# ML estimates for materials that may not exist (not calculations)

ML-r²SCAN run on HfBiSb (Fmmm) finished: perceptual lightness L* = 79.4